| crystal | symmetry | case | functional | remark | trap level Et − Ev (0/-) [eV] |
|---|---|---|---|---|---|
| NaBaSr4GeSe5 | Amm2 | holmium dopant on a sodium site | ML-r²SCAN with HSE06 band edges | further charges may be stable; 4f levels left out | 2.26 |